crystal & symmetry & method & hole–LO-phonon Fröhlich coupling α$_h$ \\
\hline
LaAgSeS & P4/nmm, no. 129 & ML-r²SCAN & 1.54 \\
Ca$_2$OTe & P4/nmm, no. 129 & ML-r²SCAN+rVV10 and r²SCAN & 2.24 \\
RbUO$_3$Br & P2$_1$/m, no. 11 & ML-r²SCAN & 8.6 \\
Ag2PbO2 & C2/c & ML-r²SCAN & 1.43 \\
ordered InTe$_{0.5}$Se$_{0.5}$ & P-6m2, no. 187 & ML-r²SCAN & 0.43 \\
NaZn(NO$_2$)$_3$ & R3, no. 146 & ML-r²SCAN & 7.5 \\
ZnInAlS$_2$Se$_2$ & P1, no. 1 & ML-r²SCAN+rVV10 and r²SCAN & 1.24 \\
Ag$_2$CdSnSe$_2$S$_2$ & C2, no. 5 & ML-r²SCAN+rVV10 and r²SCAN & 0.65 \\
Sb2SiS6 & P-1 & ML-r²SCAN+rVV10 and r²SCAN & 2.34 \\
radium thulium copper oxide Ra$_5$Tm$_8$Cu$_4$O$_{21}$ & I4/m, no. 87 & ML-r²SCAN & 6.2 \\
ordered Zn$_{0.25}$Cd$_{0.75}$Si$_2$O$_5$ & C2/m, no. 12 & ML-r²SCAN & 8.3 \\
Ba$_3$N$_2$P$_4$ & C2/c, no. 15 & ML-r²SCAN+rVV10 and r²SCAN & 2.18 \\